Surrogate-model predictions

ML-predicted r²SCAN+rVV10 predicts that a film of CoSi(100) on RuSe2(100) (remark: this method failed a lab check: work of separation) has a separation work of 2.34 J/m².
ML-predicted r²SCAN+rVV10 predicts that I-42m V3S(100) on Pn-3m Ag2O(100) (remark: this method failed a lab check: work of separation) has a separation work of 4.43 J/m².
ML-predicted r²SCAN+rVV10 gives Fd-3m MgAl2O4(110) on P-4m2 InGaAs2(100) [zincblende (110)] a separation work of 1.1 J/m².
ML-predicted r²SCAN+rVV10 predicts that a film of Hf2Te(001) on LaRhO3(100) (remark: this method failed a lab check: work of separation) has a separation work of 2.17 J/m².
ML-predicted r²SCAN+rVV10 predicts that a film of Zr2Ni(110) on ZrTe2(0001) has a separation work of 1.92 J/m².
ML-predicted r²SCAN+rVV10 gives a film of Ga2S3(010) on CuSbS2(001) a separation work of 0.49 J/m².
ML-predicted r²SCAN+rVV10 predicts that a film of BaNiO3(10-10) on Ba2MgWO6(111) has a separation work of 1.62 J/m².
ML-predicted r²SCAN+rVV10 predicts that a film of Pd4S(001) on Ti3Se4(10-10) has a separation work of 2.36 J/m².
ML-predicted r²SCAN+rVV10 predicts that a film of Rh(110) on ZrW2(110) has a separation work of 6.72 J/m².
ML-predicted r²SCAN+rVV10 predicts that a film of YN(100) on Na3OCl(110) has a separation work of 0.8 J/m².
ML-predicted r²SCAN+rVV10 predicts that a film of CrB(111) on PdHg(101) has a separation work of 2.47 J/m².
ML-predicted r²SCAN+rVV10 predicts that a film of TiRu(111) on BaF2(111) (remark: this method failed a lab check: work of separation) has a separation work of 1.7 J/m².